{"formula": "monoclinic Mg₂NbN₃", "sg": "C2/c, monoclinic", "case": "(111) facet", "xc": "ML-r²SCAN", "predicted gap at face [eV]": 1.53}
{"formula": "Fr2PtPo2", "sg": "Immm", "xc": "ML-r2SCAN shifted to the HSE06 gap with spin–orbit coupling", "refractive index at 589 nm (along c)": 2.60}
{"formula": "Sr6Al21In3Pd22", "sg": "Pmmn", "xc": "ML-r²SCAN", "plasmonic quality −ε1/ε2 at 633 nm": 0.75}
{"formula": "tetragonal K₄Pt₂OF₁₀", "sg": "I4/mmm, tetragonal", "xc": "ML-r2SCAN with spin–orbit coupling", "conduction spin splitting [meV]": 0.0}
{"formula": "rhombohedral Ba₃LaPd₄PtAu₃", "sg": "R3̄m, rhombohedral", "xc": "ML-r²SCAN", "interband ε2 (5 eV)": 5.76}
{"formula": "Ti2TaO2N", "sg": "P3121", "xc": "ML-r²SCAN", "sunlight absorbed by an opaque piece [%]": 47.7}
{"formula": "Y2Ni12As7", "sg": "P-6", "xc": "ML-r2SCAN+rVV10", "reflectance (633 nm) [%]": 49.4}
{"formula": "rhombohedral Tl₂Mn₃Br₂Cl₆", "sg": "R3̄m, rhombohedral", "xc": "ML-r2SCAN+U+rVV10 shifted to the HSE06 gap", "refractive index at 589 nm (along c)": 2.00}
{"formula": "tetragonal ScPd₂ZnGe", "sg": "I4̄m2, tetragonal", "xc": "ML-r²SCAN", "absorption of a small sphere in water (400 to 700 nm) [μm²/μm³]": 20.0}
{"formula": "monoclinic SrGa₃AgGeIr₂", "sg": "Pm, monoclinic", "xc": "ML-r²SCAN", "interband ε2 (2 eV)": 14.9}
{"formula": "monoclinic Cs₂NaZn₁₂Sb₃P₆", "sg": "P2₁, monoclinic", "xc": "ML-r²SCAN", "refractive index": 3.33}
{"formula": "rhombohedral Hf₅B₂CTe₂", "sg": "R3̄m, rhombohedral", "xc": "ML-r²SCAN", "absorption of a small sphere in water (400 to 700 nm) [μm²/μm³]": 13.9}
{"formula": "orthorhombic BaAlH₅", "sg": "Pna2₁, orthorhombic", "xc": "ML-r²SCAN", "largest clamped film e31f [C/m²]": 0.62}
{"formula": "orthorhombic SrAu₅Al₂", "sg": "Immm, orthorhombic", "xc": "ML-r²SCAN", "reflectance (650 nm) [%]": 74.4}
{"formula": "GaIr6Si4", "sg": "P-6m2", "xc": "ML-r²SCAN", "permittivity at 633 nm (ε2)": 18.1}
{"formula": "CdGa4P4S", "sg": "R3m", "case": "O on P's site", "xc": "ML-r2SCAN with HSE06 band edges", "remark": "further charges may be stable", "transition level below conduction band (+1/0) [eV]": 0.98}
{"formula": "InAs₁₋ₓPₓ (x = 0.25)/AlAs₁₋ₓSbₓ (x = 0.5) interface, (110) orientation, at the in-plane lattice constant of InP", "xc": "ML-HSE06 with spin–orbit coupling", "predicted second layer's gap [eV]": 1.51}
{"formula": "orthorhombic Mg₃Sc₈ZnSe₁₆", "sg": "Amm2, orthorhombic", "case": "at a temperature of 300 K", "xc": "ML-r²SCAN", "frequency below which heat is carried (50%) [cm-1]": 37.5}
{"formula": "SrLa2GaP", "sg": "P4/mmm", "xc": "ML-r2SCAN+rVV10", "reflectance (550 nm) [%]": 42.4}
{"formula": "rhombohedral CaNiRh₂Sn₄", "sg": "R3̄m, rhombohedral", "xc": "ML-r²SCAN", "interband ε2 (3 eV)": 11.0}
{"formula": "LaAl8Zn3Ag4", "sg": "Cmmm", "xc": "ML-r²SCAN", "states at the Fermi level [per eV per atom]": 0.279}
{"formula": "In₀.₄₃₇₅Ga₀.₅₆₂₅As₀.₉₃₇₅Sb₀.₀₆₂₅/AlAs interface, (110) orientation, at the in-plane lattice constant of InP", "xc": "ML-HSE06 with spin–orbit coupling", "predicted second layer's gap [eV]": 1.76}
{"formula": "tetragonal YCuSi₂", "sg": "P4/nmm, tetragonal", "xc": "ML-r²SCAN", "universal anisotropy index": 0.32}
{"formula": "trigonal Ti₃TaH₂N₂", "sg": "P3m1, trigonal", "xc": "ML-r²SCAN", "reflectance (450 nm) [%]": 51.4}